Surrogate-model predictions

| Compound | Symmetry | System | Method | Remark | Result |
|---|---|---|---|---|---|
| 3C-SiC | - | Ta interstitial, q = +2 | ML-r2SCAN | - | hopping barrier for long-range diffusion 1.88 eV |
| monoclinic HfO2 | - | Te_O-H_i complex | ML-estimated HSE06 | - | binding energy of the complex formed via Te_O(0) + H_i(-1) → Te_O–H_i(-1) 0.54 eV |
| cubic diamond (carbon) | - | vanadium in an interstitial position paired with aluminum on a lattice site | ML-hybrid DFT (HSE06) | shallow levels aren't counted | acceptor level (-/0) below E_c 0.65 eV |
| Hf0.5Zr0.5O2 in hafnia's polar orthorhombic form, with Hf and Zr in alternate (001) planes | - | Al substituting for Zr next to the Mn_i defect | surrogate HSE06 | - | charge-conserving binding energy for Al_Zr(-1) + Mn_i(+2) → Al_Zr–Mn_i(+1) 1.4 eV |
| bixbyite In2O3 | - | complex of Na at an In site and a Zr_In substitution | surrogate HSE06 | shallow levels aren't counted | transition level above valence band (+2/+1) 0.06 eV |
| wurtzite AlN | P63mc | Nb_Al-V_N pair | ML-estimated HSE06 | shallow levels aren't counted | transition level above valence band (-1/-2) 5.18 eV |
| germanium | - | In on Ge's site next to Si on Ge's site | ML-HSE06 | - | binding energy (positive if they attract) (In_Ge(-1) + Si_Ge(0) → In_Ge–Si_Ge(-1)) 0 eV |
| Ga2O3 | C2/m | Ni migration by the interstitial mechanism, β-phase, charge +3 | estimated HSE06 | - | migration barrier 0.65 eV |
| wurtzite GaN | - | first-neighbour pair formed by the Mo-on-Ga substitution and one Te atom in place of a host N atom | estimated HSE06 | - | binding energy associated with Mo_Ga(+3) + Te_N(+1) → Mo_Ga–Te_N(+4) -1.38 eV |
| molybdenite (MoS2) | P63/mmc | Si occupying one Mo site and Se occupying one S site on neighbouring sites | surrogate HSE06 | - | defect-pair binding energy for Se_S(0) + Si_Mo(-1) → Se_S–Si_Mo(-1) 0 eV |
| wurtzite BeO | - | Li on Be's site next to Zn on Be's site | ML-estimated HSE06 | - | complex binding energy with E_F at the valence band's top 0.33 eV |
| cubic CaF2 | - | complex of C substituting for F and the O-on-F substitution at nearest-neighbour separation | surrogate HSE06 | shallow levels aren't counted | thermodynamic +1/0 level above the valence band 5.05 eV |
| α-Al2O3 | - | interstitial vanadium adjacent to carbon at the oxygen position | ML-hybrid DFT (HSE06) | - | complex binding energy ((C_O-vanadium_i)^2- from C_O^2- + vanadium_i^0, isolated defects minus complex) 1.15 eV |
| diamond cubic Si | Fd-3m | lithium substituting for silicon paired with a Ni_i interstitial | ML-estimated HSE06 | - | neutral complex dissociation energy 1.22 eV |
| zircon-type HfSiO4 | - | Mg substituting for Hf as a nearest neighbour of one Mg atom in place of a host Hf atom | surrogate HSE06 | - | reaction energy gain for Mg_Hf(-2) + Mg_Hf(-2) → Mg_Hf–Mg_Hf(-4) -1.26 eV |
| monoclinic ZrO2 | - | Mg occupying one Zr site paired with a single Ni interstitial at nearest-neighbour distance | ML-predicted HSE06 | shallow levels aren't counted | transition level above valence band (0/-1) 2.71 eV |
| zinc-blende GaP | - | F at a P site paired with substitutional Sr on the Ga sublattice | surrogate HSE06 | - | association energy for F_P(+1) + Sr_Ga(-1) → F_P–Sr_Ga(0) 1.89 eV |
| ZnSe | - | Be_int in charge state +2, zinc-blende | ML-r2SCAN | - | migration enthalpy 0.72 eV |
| wurtzite ZnO | - | Ni interstitial next to the H_i defect | ML-predicted HSE06 | - | binding energy for E_F pinned at the conduction band's bottom 0.25 eV |
| zinc-blende ZnS | - | Al on Zn's site next to Ca on Zn's site | ML-estimated HSE06 | - | binding energy (positive if they attract) (Fermi level at the valence band's top) 0.09 eV |
| α-quartz SiO2 | P3221 | Cu on Si's site next to P on O's site | estimated HSE06 | shallow levels aren't counted | energy of the +1/0 transition above the valence band top 2.56 eV |
| zinc-blende InP | - | S at a P site beside a B_In substitution | ML-estimated HSE06 | - | defect-pair binding energy for B_In(0) + S_P(+1) → B_In–S_P(+1) -0.06 eV |